Learned estimates of DFT results for real and hypothetical materials (not calculations).

[ML-r²SCAN] Na2Ni3Mn2Sn2O10 in P-1: estimated band gap E_g = 1.06 eV
[ML-HSE] Ni2RuAg2 in Immm: estimated band gap E_g = 0.00 eV
[ML-DD-RSH-CAM] AgH13C14NO4 in P21/c, Br on O's site (remark: further charges may be stable): donor level (+/0) above E_v = 2.62 eV
[ML-r²SCAN] amorphous Ti40Bi33Sr27 oxide (remark: a learned potential made the glass): static dielectric constant ε_0 = 20.8
[ML-HSE] As2Ba9Cu2O23Sn3 in P-1, No. 2: estimated band gap E_g = 1.94 eV
[ML-r²SCAN] Au3GeLa4 in Pm, No. 6: E_form = -0.90 eV atom⁻¹
[ML-evGW0] CoNaSe3V in P21/m, No. 11: estimated band gap E_g = 0.66 eV
[ML-r²SCAN+rVV10] Bi4GeO7 in P-3m1, No. 164, neutral O vacancy, O-rich conditions: defect formation enthalpy ΔH_f = 2.75 eV